Task: estimate the ML-r2SCAN meta-GGA result for Hf2N2S [P-3m1].
Answer: mean sound velocity v_m 3.33 km s⁻¹